Estimates, from a fitted model

The ML-estimated C11 of H₁.₅Ge₀.₅, for what it's worth, is 13 GPa.